Estimates from a network trained on simulations for possibly hypothetical materials (not calculations).

ML-r2SCAN+rVV10 predicts that CuZn(110) on K-terminated KMgF$_{3}$(001) (remark: this method failed a lab check) has an interface separation energy of 0.28 J/m^2.
ML-r2SCAN+rVV10 gives Ca(111) on corundum-structured Al$_{2}$O$_{3}$(11−20) (remark: this method failed a lab check) an interface separation energy of 1.57 J/m^2.
ML-r2SCAN+rVV10 gives Tl(0001) on MoB(112) (remark: this method failed a lab check) an interface separation energy of 1.59 J/m^2.
ML-r2SCAN+rVV10 gives Cd(0001) on BeO(11−20) (remark: this method failed a lab check) an interface separation energy of 0.39 J/m^2.
ML-r2SCAN+rVV10 predicts that Re(0001) on ZrN(110) (remark: this method failed a lab check) has an interface separation energy of 3.92 J/m^2.
ML-r2SCAN+rVV10 predicts that Zn(0001) on Ni2Si(100) (Co2Si structure) (remark: this method failed a lab check) has an interface separation energy of 2.35 J/m^2.
ML-r2SCAN+rVV10 predicts that Cr(110) on Ti-terminated Ti$_{5}$Si$_{3}$(0001) (remark: this method failed a lab check) has an interface separation energy of 3.32 J/m^2.
ML-r2SCAN+rVV10 predicts that Ru(0001) on Ni2Si(210) (Co2Si structure) (remark: this method failed a lab check) has an interface separation energy of 4.59 J/m^2.